Every entry in this file is a machine-learned estimate of what the listed functional would return, not a calculated or measured result. Some random noise has been added.

Evaluating the association energy (isolated defects minus complex) for neutral defects for the complex formed by the vanadium interstitial and copper substituting for nitrogen in disilicon dinitride oxide (Cmc2<sub>1</sub>) with surrogate HSE06 gives 2.7 eV.
Method: surrogate r²SCAN; property: dopant segregation energy (positive if the dopant prefers the semiconductor interior to every interface site); structure: a single Cu interstitial at the interface between Rh2Sn (relaxed from COD 1522864) and Ge (100) (remark: an idealized interface); value: -1.1 eV.
The value we adopt for the surrogate HSE06 total binding energy (energy released on assembling the neutral cluster from isolated neutral defects) of a vacancy with one Al and three As on neighbouring lattice sites in Si-I is 6.3 eV.
For the E_bind (energy released on pairing) for neutral pair from neutral constituents for a pair made of a substitutional tungsten impurity at the germanium site and a chromium interstitial in zinc blende SiGe (F4̄3m, ordered arrangement of the alloy atoms), the surrogate HSE06 value is about 2.3 eV.
Next is the V_O-S_O complex in hafnium silicate (#141), where surrogate HSE06 puts the binding energy of the complex for neutral defects (positive means attraction) at about 0.37 eV.
The segregation energy (negative when the best interface site is more stable than a site inside the semiconductor) obtained with surrogate r²SCAN for Cr at an interstitial site at the Si (111) face beneath a layer of Zr (hcp) (remark: an idealized interface) is about -2.68 eV.
For a system consisting of the complex formed by the chlorine interstitial and a bismuth substitutional on tungsten in 2H-tungsten diselenide, the surrogate HSE06 association energy (positive if bound) for neutral pair from neutral constituents is 0.96 eV.
The surrogate r2SCAN+rVV10 number for the work of separation after relaxation of an overlayer of TiN (001) on rock salt-type HfC (001) with N at an areal density of 14.0 nm^-2 at the buried interface (remark: this method has passed no lab check, and failed one on pairs that react) is about 1.1 J m⁻².
The surrogate r2SCAN+rVV10 prediction for the relaxed interfacial work of separation of a film of Be (0001) on rock salt-type KBr (110) with Cr at a dose of 2.8e14 cm^-2 at the interface (remark: this method failed a lab check: a work of adhesion's change between two substrates) is about 0.62 J m⁻².
For reference, the surrogate r2SCAN+rVV10 relaxed adhesion energy (work per area to split the interface, minimized over which surface keeps the impurity) for CuAu (101) in contact with rock salt-type TaC (001) across an interface containing 13.9 atoms/nm² of Cr (remark: this method has passed no lab check, and failed one on pairs that react) is about 3.96 J m⁻².
For Sr-terminated orthorhombic perovskite-type SrHfO3 (010) coated with Mo (110), with Zr at a dose of 1.1e15 cm^-2 at the boundary (remark: this method failed a lab check: a work of adhesion's change between two substrates), the impurity-modified work of separation expected from surrogate r2SCAN+rVV10 is 1.38 J m⁻².
The entry for the F interstitial held at a dopant-vacancy complex of composition Te2V in Ge (germanium) records the surrogate HSE06 incremental binding energy (separate cluster and interstitial minus the combined complex, all neutral) as 2.1 eV.
Surrogate r²SCAN | La (111) deposited over O at a coverage of 0.44 ML on Al-terminated 312 MAX-type Ti3AlC2 (0001) (remark: not checked against measurements) | relaxed separation energy per unit area | 1.5 J m⁻²
For the nearest-neighbour configuration of an added C atom on top of the layer and Nb occupying one Mo site in single-layer MoS2, the pair binding energy (energy of the isolated neutral defects minus that of the neutral pair) at the surrogate HSE06 level of theory is 0.3 eV.
According to surrogate r²SCAN, the interfacial segregation energy (energy at the preferred interface site, taking the semiconductor interior as zero) for Al on the Si sublattice at the Si (100) face beneath a layer of YIr (remark: an idealized interface) equals about -1.2 eV.
The surrogate r²SCAN prediction for the work of separation (relaxed, with the impurity staying on whichever surface gives the lower energy) of Pt (111) on wurtzite-type ZnO (11-20) with 9.2e14 O atoms per square centimetre trapped beneath the film (remark: not checked against measurements) is 0.5 J m⁻².
At the surrogate r2SCAN+rVV10 level, the separation energy per unit area (after relaxation, impurity kept on the side that minimizes the energy) for Rh (111) on SiO2 (101) (α-cristobalite type) with an amount of H equivalent to 0.83 ML trapped beneath the film (remark: this method failed a lab check: a work of adhesion's change between two substrates) is 0.4 J m⁻².
